The following values are all machine-learning estimates of the named functional's results, rather than calculations or measurements. Some random noise has been added.

What does ML-DFT-HSE06 give for the binding energy (positive if they attract) (between neutral defects) of a S–Cr defect pair (S<sub>Ge</sub>–Cr<sub>Ge</sub>) in Ge? about 2.2 eV.
Property: binding energy of the complex (positive = bound) for neutral defects; system: a substitutional chromium atom neighboring a substitutional indium atom in Ge; ML-DFT-HSE06 value: 0.2 eV.
We consider Li on Si's site next to interstitial Nb in diamond cubic Si (Fd-3m), for which the ML-DFT-HSE06 association energy (neutral pair from neutral constituents, isolated defects minus complex) is about 3.0 eV.
The predicted cumulative binding energy for a complex of one vacancy and two Sb and one B on adjoining lattice sites in Ge (remark: all defects neutral), using ML-DFT-HSE06, is 3.14 eV.
ML-DFT-HSE06 puts the pairing energy (> 0 is attractive) for neutral pair from neutral constituents for the complex formed by substitutional strontium and the oxygen interstitial in Si-I at 1.7 eV.
Property: relaxed work of separation (impurity left on the energetically preferred surface); system: the CoAl(110)/rutile-type TiO<sub>2</sub>(101) boundary decorated with an amount of fluorine equivalent to 2/3 ML (remark: this method failed a lab check: a work of adhesion's change between two substrates); ML-r2SCAN+rVV10 value: about 1.1 J/m^2.
At the ML-DFT-r2SCAN level, the work of separation (relaxed, with the impurity staying on whichever surface gives the lower energy) for an interface holding 1.7 atoms/nm² of oxygen between Ag(111) and Ta-terminated TaB<sub>2</sub>(0001) (remark: not checked against measurements) is 1.9 J/m^2.
Evaluating the work of separation (relaxed separated slabs minus the joined interface, per unit area, with the impurity on its preferred side) for MoSi-terminated Mo<sub>3</sub>Si(001) coated with In(101), with 1/4 ML of boron at the boundary (remark: this method has passed no lab check, and failed one on pairs that react) with ML-r2SCAN+rVV10 gives about 1.64 J/m^2.
Property: dopant segregation energy (best interface site relative to the semiconductor interior, negative if the interface is preferred); system: boron on the Ge sublattice at the boundary between Ge(001) and a film of NbN (remark: an idealized interface); ML-DFT-r2SCAN value: 0.24 eV.
Q: What is the ML-DFT-r2SCAN dopant segregation energy (positive if the dopant prefers the semiconductor interior to every interface site) for hafnium at an interstitial site at the interface that Si(001) forms with a-In<sub>0.8</sub>Nb<sub>0.2</sub>O<sub>1.7</sub> (remark: an idealized interface; a learned potential made the glass)? A: -5.7 eV.
Note on a monovacancy with three P and one Ga substituted in its first shell in diamond cubic Si (Fd-3m): vacancy-dopant cluster binding energy (amount by which the neutral cluster lies below all its isolated neutral parts) with ML-DFT-HSE06 is 6.6 eV.
Note on the ($\mathrm{As_{P}}$ + $\mathrm{Si_{P}}$) complex in InP (indium(III) phosphide): complex binding energy for neutral defects (energy cost of separating the pair) with ML-DFT-HSE06 is 0.3 eV.
The ML-DFT-HSE06 functional places the binding energy (positive if they attract) (between neutral defects) for Sc on Be's site next to interstitial Pd in wurtzite BeO (P63mc) at 1.3 eV.
ML-DFT-HSE06 predicts the complex binding energy for neutral defects (positive = bound) for H on Se's site next to interstitial Fe in 2H-WSe2 (P63/mmc) to be about 1.59 eV.
We report the ML-DFT-r2SCAN segregation energy per atom (most stable interface position minus a position inside the semiconductor) for zinc on the Ge sublattice at the interface that Ge(110) forms with LaGe (remark: an idealized interface) as -1.0 eV.
The binding energy (positive if they attract) (between neutral defects) for interstitial Ni next to interstitial Pd in diamond cubic Si (Fd-3m), according to ML-DFT-HSE06, is about 1.0 eV.
